Rough figures, taken from calculations and perturbed at random

beta-Si3N4 (space group P63/m), O on N's site next to Si on N's site by approximate HSE06 => transition level above valence band (+2/0) 1.95 eV
monoclinic ZrO2 (space group P21/c), nearest-neighbor pair of substitutional Ti on the Zr sublattice and La in place of one Zr atom by approximate HSE06 => position of the -1/-2 level above the VBM 3.74 eV
zinc-blende BAs, As on B's site next to As on B's site by approximate HSE06 => E(+3/+2) − E_VBM 0.01 eV
α-quartz SiO2 (space group P3221), Al_Si-C_O complex by approximate HSE06 (remark: Al_Si–C_O(+3) may not be converged) => thermodynamic +3/+1 level above the valence band 1.59 eV
silicon, P on the Si sublattice paired with the P_Si substitutional defect at nearest-neighbour distance by approximate HSE06 => E(+1/0) − E_VBM 0.41 eV
baddeleyite-type HfO2, Mg on Hf's site next to Zr on Hf's site by approximate HSE06 => 0/-2 level relative to the VBM 1.69 eV
molybdenite (MoS2) (space group P63/mmc), H interstitial immediately neighbouring a vacancy left by a missing Mo atom by approximate HSE06 => location of ε(-1/-2) above the valence band edge 0.79 eV